Approximate values from a learned model for real and hypothetical materials (not first-principles results):

In0.1875Ga0.8125N/Mg0.0625Cd0.1875Zn0.75O on ZnO(10−10) | ML-HSE06+SOC (remark: this method failed a lab check) | conduction band offset ΔEc (positive if lower in In0.1875Ga0.8125N): -0.18 eV
In0.625Al0.375As0.5625P0.4375–In0.3125Ga0.6875Sb heterointerface, coherently strained to (001)-oriented InP | ML-HSE06+SOC (remark: this method failed a lab check) | conduction band offset ΔEc (positive if lower in In0.625Al0.375As0.5625P0.4375): 0.14 eV